# A fitted model's guesses for materials that may not exist (not first-principles results)

At the ML-r²SCAN+U level, fresnoite-type VBa₂Si₂O₈ shows an estimated volume deformation potential of the band gap aV of -0.17 eV.